Properties predicted by machine learning:

ML-r2SCAN meta-GGA run on NaUO2(AsO4) [P-1] finished: enthalpy of formation = -2.4 eV atom⁻¹
ML-r2SCAN meta-GGA run on Sc5Mo4P4O6 [I4/mmm] finished: enthalpy of formation = -2.3 eV atom⁻¹
ML-r2SCAN meta-GGA run on ScRb4Te2 [P-3m1] finished: enthalpy of formation = -0.9 eV atom⁻¹
ML-r2SCAN meta-GGA run on Sc4TaC5 [I4/mmm] finished: enthalpy of formation = -0.6 eV atom⁻¹